## boron arsenide (110)/Th2N2Te(103) interface
ML-r²SCAN+rVV10 with HSE06 band edges results
VBO (film relative to the substrate): 0.31 eV